## Cr2CoTiO6 (space group P21/c)
ML-HSE06 results
electronic permittivity: 5.62